Surrogate-model predictions

Y₄C₅ (110) (Pbam)/PbTi₃O₇ (001) (P2₁/m) junction / ML-r2SCAN+rVV10 (remark: this method failed a lab check: work of separation) / work of separation: 2.25 J m⁻²
Fm-3m Cu(111) on Pm-3m NdHg(110) / ML-r2SCAN+rVV10 / work of separation: 2.36 J m⁻²